{"compound": "hexagonal InMnSbS6", "space_group": "P-62c", "method": "ML-r2SCAN+U", "minimal lattice thermal conductivity (k_min) [W/mK]": 0.625}
{"compound": "InMg5", "space_group": "P6/mmm", "method": "ML-r2SCAN meta-GGA", "remark": "probably metallic, and in good metals electrons carry most of the heat", "minimal lattice thermal conductivity (k_min) [W/mK]": 0.703}
{"compound": "AuRuF6", "space_group": "C2/m", "method": "ML-r2SCAN+rVV10", "minimal lattice thermal conductivity (k_min) [W/mK]": 0.466}
{"compound": "orthorhombic HfRh3Mn4", "space_group": "Pmmm", "method": "ML-r2SCAN meta-GGA", "remark": "probably metallic, and in good metals electrons carry most of the heat", "minimal lattice thermal conductivity (k_min) [W/mK]": 0.97}